formula, symmetry, system, functional, remark, result
trigonal Sr-In-Al compound Sr3InAl2, P-3m1, -, ML-r²SCAN, -, enthalpy of formation -0.3 eV atom⁻¹
orthorhombic Mn3 O6 Tb2, Pnnm, "(011)-oriented surface, from the bulk band edges", ML-r2SCAN+U, 4f levels left out, IP 4.3 eV
MoS3, R3c, at 300 K, ML-r²SCAN, -, isotopically pure lattice thermal conductivity 22 W/(m·K)
tetragonal copper arsenide (Cu4As), I4/m, -, "ML-r2SCAN, quasi-harmonic to first order", -, average linear CTE at 300 K (r2SCAN) 21 ppm/°C